ML-HSE gives CuZrTaS5 (copper zirconium tantalum sulfide) [Cmc21] an ε∞ of 8.4. ML-r²SCAN predicts that SrLu2O4 [Fd-3m] has an ε∞ of 3.61. ML-r²SCAN+U and HSE06 predicts that Ga2AlPO6 [P21] has an ε∞ of 2.93. ML-r²SCAN gives PbHf2O6 (lead hafnium oxide) [P42/mnm] an ε_elec from r2SCAN of 4.86.